Machine-learning estimates for materials that may not exist (not calculations).

Ca2CrO5 in C2/m; ML-HSE06; electronic permittivity: 3.29
Rh$_3$Ir$_3$Ga$_6$SrBa$_2$ in P4/nmm, no. 129; ML-r2SCAN; bulk modulus: 66 GPa
HoZrP2Pd3 in Cm; ML-r2SCAN; formation energy: -1.13 eV/atom
In$_6$Se$_7$ in P2$_1$/m, no. 11, Zr$_{\mathrm{Se}}$, in the growth that favours it most; ML-r²SCAN+rVV10 with HSE06 band edges (remark: further charges may be stable); formation energy with Fermi level in mid gap: 2.68 eV